Surrogate-model predictions for real and hypothetical materials (not first-principles results)

InP1−xSbx (x = 0.4375)/InP1−xSbx (x = 0.5625) heterojunction on a (001) Hg0.5625Mg0.4375S substrate
functional: ML-HSE06 + SOC
remark: this method failed a lab check
conduction-band edge of InP0.4375Sb0.5625 above that of InP0.5625Sb0.4375: 0.00 eV

AlxGa1−xAs (x = 0.0625)/CdS1−xTex (x = 0.0625) heterojunction on a (001) InP substrate
functional: ML-HSE06 + SOC
remark: this method failed a lab check
conduction-band edge of CdS0.9375Te0.0625 above that of Al0.0625Ga0.9375As: -0.23 eV